Machine-learning estimates, not calculations

cubic ZnGa$_{2}$O$_{4}$ (100) on top of orthorhombic Ba$_{2}$PdF$_{6}$ (100); ML-r2SCAN+rVV10; work of separation per unit area: 2.06 J/m2